Estimates, from a fitted model

Columns: ML-estimated Vickers hardness [gigapascals]; ML-estimated formation enthalpy [eV/atom]; ML-estimated bulk modulus B [gigapascals]; ML-estimated thermal conductivity [W/(cm K)]
Pb₂Rh₃: 3.7 -0.15 140 0.104
In₁₀Ba₂Te₁₇: 1.7 -0.64 24.5 0.00448
NbVB: 19 -0.62 237 0.56
SiAl₆: 2.0 -0.02 81 1.14
In₂FeSe₀.₀₈S₃.₉₂: 3.1 -0.69 56 0.0216
Hf₃Gd₄O₁₂ (P1̄): 9 -3.87 162 0.0262
ZnY₂ (I4/mmm): 1.4 -0.30 52 0.103
GaAg₃: 1.9 -0.05 97 0.97